Estimates for ideal, clean interfaces

| Compound | Functional | Remark | Work of separation [J/m²] |
|---|---|---|---|
| HoTl(100) [Pm-3m]/Co2MnGa(100) [Fm-3m] interface | ML-r²SCAN+rVV10 | - | 3.8 |
| Pm-3m YPt3(110) on R3m NiS(11-20) | ML-r²SCAN+rVV10 | - | 2.33 |
| HfO2(101) [P4_2/nmc]/InSiTe3(0001) [P-31m] interface | ML-r²SCAN+rVV10 | - | 0.33 |
| LuPd(100) [Pm-3m]/CuCl(100) [F-43m] interface | ML-r²SCAN+rVV10 | this method failed a lab check: work of separation | 2.79 |
| P63mc MgTe(10-10) on C2/c BiO2(111) | ML-r²SCAN+rVV10 | - | 1.55 |
| Cs(100) [Im-3m]/CuAu3(100) [Pm-3m] interface | ML-r²SCAN+rVV10 | - | 1.3 |
| YMg(111) [Pm-3m]/Cr3C(010) [Pnma] interface | ML-r²SCAN+rVV10 | - | 3.51 |
| AgLaOS(001) [P4/nmm]/LaAsTe(001) [Pnma] interface | ML-r²SCAN+rVV10 | - | 1.6 |
| In(101) [I4/mmm]/ZrPtGe(001) [Pnma] interface | ML-r²SCAN+rVV10 | - | 2.23 |
| Fm-3m HoAs(100) on P4/mmm TiAl(110) | ML-r²SCAN+rVV10 | - | 2.17 |
| NiSi(001) [Pnma]/TiAl(001) [P4/mmm] interface | ML-r²SCAN+rVV10 | - | 4.71 |
| TiB2(0001) [P6/mmm]/Co(100) [Fm-3m] interface | ML-r²SCAN+rVV10 | - | 5.6 |
| Pnma Ir2Si(001) on P-3m1 SiTe2(01-11) | ML-r²SCAN+rVV10 | - | 2.38 |
| Pm-3m YAg(110) on P-31c Ti3O(10-10) | ML-r²SCAN+rVV10 | - | 2.59 |
| Fm-3m Ir2P(111) on Pm-3n Mo3Ge(110) | ML-r²SCAN+rVV10 | - | 4.54 |
| C2/c BiO2(11-1) on Fm-3m CaO(100) | ML-r²SCAN+rVV10 | - | 0.84 |